These calculated values have been blurred a little, so none is exact

[approximate HSE06] α-Al2O3 in R-3c, first-neighbour pair formed by Cl on the O sublattice and a single O vacancy: +2/+1 thermodynamic level (from VBM) = 2.87 eV
[approximate HSE06] α-Ge, S on the Ge sublattice and a vacant Ge site side by side: pair binding energy (S_Ge(+2) + v_Ge(-1) → S_Ge–v_Ge(+1)) = 1.7 eV
[approximate HSE06] cubic Sc2O3, Zr on Sc's site: thermodynamic +1/-1 level above the valence band = 5.53 eV
[approximate r2SCAN] LiTaO3 in R3c, N on interstitial sites with charge -3, rhombohedral: migration enthalpy (in all three dimensions) = 1.5 eV
[approximate HSE06] wurtzite ZnO in P63mc, Li in place of one Zn atom next to a missing Zn atom (remark: Li_Zn–v_Zn(+1) can rearrange into a lower defect; a level of Li_Zn(0) may be missing; Li_Zn probably holds its hole too weakly here): binding energy for E_F pinned at the valence band's top = 0.69 eV
[approximate r2SCAN] ZrO2 in P21/c, interstitial F atom in the +1 charge state, monoclinic (remark: The r2SCAN search in 96 sites also met a path whose top is at only about 1.8 eV; The lowest form's or the saddle's largest moves, in the smaller cell and then in HSE06, add up to over 0.8 Å, so HSE06's value is less sure; At the highest saddle the closed shell isn't the lowest electronic state; If the spin changes on the way, to 2 unpaired electrons, the barrier in r2SCAN could be as low as 1.91 eV): hopping barrier for long-range diffusion (within the (1 0 0) plane) = 2.89 eV
[approximate HSE06] low quartz (SiO2), F replacing an O atom paired with a Si vacancy: E(0/-1) − E_VBM = 3.76 eV
[approximate HSE06] monoclinic HfO2 in P21/c, substitutional C on the O site and the Mg_Hf substitutional defect on neighbouring sites: ε(+1/0) referenced to the valence band edge = 3.7 eV